Machine-learning estimates, not calculations

{"formula": "NbRh3(100) [Pm-3m]/Ca2PI(10-14) [R-3m] interface", "xc": "ML-predicted r2SCAN+rVV10", "remark": "this method failed a lab check: work of separation", "work of separation [J/m²]": 1.94}
{"formula": "Pnma IrGe(011) on P63/mmc Cr2AlC(0001)", "xc": "ML-predicted r2SCAN+rVV10", "work of separation [J/m²]": 4.01}
{"formula": "InPS4(100) [I-4]/GeO2(100) [P4_2/mnm] interface", "xc": "ML-predicted r2SCAN+rVV10", "work of separation [J/m²]": 0.23}
{"formula": "Pm-3m NbIr3(100) on I4/mmm WSi2(110)", "xc": "ML-predicted r2SCAN+rVV10", "work of separation [J/m²]": 5.44}
{"formula": "P21/m V2O5(001) on R-3m RbDyO2(0001)", "xc": "ML-predicted r2SCAN+rVV10", "work of separation [J/m²]": 0.84}
{"formula": "VRh3(110) [Pm-3m]/Ta2AlC(0001) [P6_3/mmc] interface", "xc": "ML-predicted r2SCAN+rVV10", "work of separation [J/m²]": 5.73}
{"formula": "Nb3Sn(111) [Pm-3n]/CaF2(111) [Fm-3m] interface", "xc": "ML-predicted r2SCAN+rVV10", "remark": "this method failed a lab check: work of separation", "work of separation [J/m²]": 0.87}
{"formula": "CuAu(110) [P4/mmm]/SrTiN2(001) [P4/nmm] interface", "xc": "ML-predicted r2SCAN+rVV10", "remark": "this method failed a lab check: work of separation", "work of separation [J/m²]": 1.11}
{"formula": "KNdS2(0001) [R-3m]/Bi2Se3(0001) [R-3m] interface", "xc": "ML-predicted r2SCAN+rVV10", "work of separation [J/m²]": 0.31}
{"formula": "RuO2(100) [P4_2/mnm]/NiB(111) [Cmcm] interface", "xc": "ML-predicted r2SCAN+rVV10", "work of separation [J/m²]": 2.03}
{"formula": "PrHg(111) [Pm-3m]/Ti3AlC2(0001) [P6_3/mmc] interface", "xc": "ML-predicted r2SCAN+rVV10", "work of separation [J/m²]": 2.77}
{"formula": "BaBiO3(10-1) [C2/m]/LiAlGe(110) [F-43m] interface", "xc": "ML-predicted r2SCAN+rVV10", "work of separation [J/m²]": 2.84}
{"formula": "LaGa2(10-12) [P6/mmm]/PdCoO2(0001) [R-3m] interface", "xc": "ML-predicted r2SCAN+rVV10", "work of separation [J/m²]": 3.93}
{"formula": "Cmcm TiSi2(021) on Fm-3m Au(100)", "xc": "ML-predicted r2SCAN+rVV10", "work of separation [J/m²]": 2.68}
{"formula": "WSi2(101) [I4/mmm]/HfSi2(001) [Cmcm] interface", "xc": "ML-predicted r2SCAN+rVV10", "work of separation [J/m²]": 2.87}
{"formula": "TbAs(100) [Fm-3m]/CaAg(010) [Cmcm] interface", "xc": "ML-predicted r2SCAN+rVV10", "work of separation [J/m²]": 1.27}
{"formula": "Hf(10-10) [P6_3/mmc]/TaB2(0001) [P6/mmm] interface", "xc": "ML-predicted r2SCAN+rVV10", "work of separation [J/m²]": 6.93}
{"formula": "AgGaSe2(101) [I-42d]/AgAlO2(10-10) [P6_3/mmc] interface", "xc": "ML-predicted r2SCAN+rVV10", "work of separation [J/m²]": 0.75}
{"formula": "P-6m2 WC(10-10) on P63/mmc Lu(10-11)", "xc": "ML-predicted r2SCAN+rVV10", "work of separation [J/m²]": 4.33}
{"formula": "LaSb(100) [Fm-3m]/Pt3Ge(112) [I4/mcm] interface", "xc": "ML-predicted r2SCAN+rVV10", "work of separation [J/m²]": 2.1}
{"formula": "Pd3B(001) [Pnma]/Rh2O3(010) [Pbcn] interface", "xc": "ML-predicted r2SCAN+rVV10", "remark": "this method failed a lab check: work of separation", "work of separation [J/m²]": 2.71}
{"formula": "CoPt(001) [P4/mmm]/TaB2(0001) [P6/mmm] interface", "xc": "ML-predicted r2SCAN+rVV10", "work of separation [J/m²]": 6.03}
{"formula": "Sn(100) [I4_1/amd]/InTe(110) [Fm-3m] interface", "xc": "ML-predicted r2SCAN+rVV10", "work of separation [J/m²]": 0.72}
{"formula": "Hf(0001) [P6_3/mmc]/CdTe(100) [F-43m] interface", "xc": "ML-predicted r2SCAN+rVV10", "remark": "this method failed a lab check: work of separation", "work of separation [J/m²]": 1.97}
{"formula": "Co(0001) on top of Sr-ended orthorhombic perovskite-type SrZrO3(010)", "xc": "ML-predicted r2SCAN+rVV10", "remark": "this method failed a lab check: a work of adhesion's change between two substrates", "work of separation [J/m²]": 1.22}
{"formula": "Cr2AlC(0001) [P6_3/mmc]/Ge2As2Te5(0001) [P-3m1] interface", "xc": "ML-predicted r2SCAN+rVV10", "remark": "this method failed a lab check: work of separation", "work of separation [J/m²]": 2.26}
{"formula": "VN(100) [Fm-3m]/VP(10-10) [P6_3/mmc] interface", "xc": "ML-predicted r2SCAN+rVV10", "work of separation [J/m²]": 1.1}
{"formula": "Na3AgO2(001) [Ibam]/CaTiO3(010) [Pnma] interface", "xc": "ML-predicted r2SCAN+rVV10", "work of separation [J/m²]": 1.64}
{"formula": "LiCl(100) [Fm-3m]/CuBS2(101) [I-42d] interface", "xc": "ML-predicted r2SCAN+rVV10", "work of separation [J/m²]": 0.39}
{"formula": "Be(0001) [P6_3/mmc]/Ba3SnO(110) [Pm-3m] interface", "xc": "ML-predicted r2SCAN+rVV10", "work of separation [J/m²]": 1.24}
{"formula": "Ta4N5(001) [I4/m]/In(001) [I4/mmm] interface", "xc": "ML-predicted r2SCAN+rVV10", "work of separation [J/m²]": 1.23}
{"formula": "I4/mcm V5Si3(110) on P-4m2 AlGaAs2(100) [zincblende (110)]", "xc": "ML-predicted r2SCAN+rVV10", "remark": "this method failed a lab check: work of separation", "work of separation [J/m²]": 2.62}